# Output of a DFT surrogate for possibly hypothetical materials

With ML-r2SCAN+U, we obtain for Ca4Mn3AmO12 in R-3m, rhombohedral a volume per atom of 11.5 Å3/atom.
Calculations on the (110) surface plane of MgHg3S4 in P-43m, cubic (from the bulk band edges) with ML-r2SCAN+rVV10 yield a CBM depth below vacuum of 5.45 eV.
Calculations on Bi3SbTe3Se3 in C2/m, monoclinic with ML-r2SCAN+rVV10 yield a mass density of 7.11 g/cm^3.
Calculations on BiBeO(AsO4) in P-1, triclinic with ML-r2SCAN with spin–orbit coupling yield a conduction band spin-splitting energy of 0.0 meV.